Estimated by a model fitted to DFT

We ran ML-HSE06 on Sn on La's site next to interstitial H in hexagonal La2O3 (P-3m1) (remark: shallow levels aren't counted) and found that its E(0/-2) − E_VBM is 3.92 eV.
When Ti on Si's site next to vanadium (V, which isn't a vacancy) on Si's site in 4H-SiC (P63mc) is calculated with surrogate HSE06 hybrid DFT (remark: shallow levels aren't counted), the (-1/0) defect level above the top of the valence band is 1.99 eV.
We ran surrogate HSE06 on a complex of a vacancy on the O sublattice and Mo at a site normally held by Hf at nearest-neighbour separation in ferroelectric orthorhombic HfO2 and found that its binding energy of the -2 complex is 1.49 eV.
We ran ML-predicted HSE06 on Si on C's site next to interstitial Fe in diamond (remark: shallow levels aren't counted) and found that its +2/+1 ionization level above the VBM is 0.88 eV.
When one Mn atom in place of a host B atom paired with Sn occupying one B site at nearest-neighbour distance in zinc-blende BAs is calculated with ML-predicted HSE06, the neutral-state association energy is -0.03 eV.
We ran ML-estimated HSE06 on diffusing Ar interstitials carrying total charge 0 in AlN (P63mc) (wurtzite) and found that its activation energy for migration is 0.99 eV.
When a nearest-neighbor pair of the gallium vacancy and indium in place of one gallium atom in wurtzite GaN is calculated with ML-predicted HSE06 (remark: shallow levels aren't counted), the -2/-3 level, VBM-referenced is 2.25 eV.
We ran ML-estimated DFT-HSE06 on N on Si's site next to interstitial vanadium (V, which isn't a vacancy) in diamond cubic Si (Fd-3m) and found that its binding energy Eb (positive means attraction) for N_Si^0 + vanadium_i^+1 → (N_Si-vanadium_i)^+1 is 1.89 eV.
When a complex of a Mg atom occupying a Zr site and W at a Zr site in monoclinic ZrO2 is calculated with estimated HSE06 (remark: shallow levels aren't counted), the ε(-2/-3) measured down from the conduction band edge is 0.05 eV.
When interstitial Br diffusion in SnO2 (P42/mnm) (rutile, charge +1) is calculated with surrogate HSE06, the activation energy for migration is 0.57 eV.
When Zr on the Zn sublattice in the first coordination shell of the Zn-on-In substitution in crystalline InGaZnO4, with Ga and Zn ordered in rows is calculated with ML-estimated HSE06, the complex binding energy, Zn_In(0) + Zr_Zn(+2) → Zn_In–Zr_Zn(+2) is 0.15 eV.
We ran estimated HSE06 on Fe on Ga's site next to interstitial Mn in monoclinic Ga2O3 (remark: shallow levels aren't counted) and found that its transition level above valence band (+1/0) is 3.29 eV.
When Si substituting for Al next to a Sn atom occupying an Al site in α-Al2O3 is calculated with surrogate HSE06, the binding energy with the Fermi level at the valence band's top is -0.4 eV.
We ran surrogate HSE06 on the Mo_In-C_i complex in bixbyite In2O3 (Ia-3) and found that its charge-conserving binding energy for Mo_In(+1) + C_i(0) → Mo_In–C_i(+1) is 1.36 eV.
When the nearest-neighbour configuration of Sn occupying one Cu site and one Li atom in place of a host Cu atom in cuprite (Cu2O) is calculated with ML-HSE06, the complex binding energy, Li_Cu(0) + Sn_Cu(0) → Li_Cu–Sn_Cu(0) is 0.13 eV.
We ran ML-HSE06 on the F_O-La_Si pair in hafnon, HfSiO4 (remark: shallow levels aren't counted) and found that its depth of the +3/+2 level below the CBM is 7.19 eV.